| Formula | Method | Interface energy [J/m²] |
|---|---|---|
| ZrVSi on c-BN(110) | ML-r²SCAN | 3.12 |
| AlGaN₂ (101̄0) covered by ZrGa₂ | ML-r²SCAN | 1.23 |
| AlN (0001) covered by MgPd | ML-r²SCAN | 1.99 |
| WC on GaN(0001) | ML-r²SCAN | 2.40 |